Surrogate-model predictions

When MgCu2(100) on Ag2BaSnS4(001) is calculated with estimated r2SCAN+rVV10 (remark: this method failed a lab check: work of separation), the work of separation is 1.7 J/m².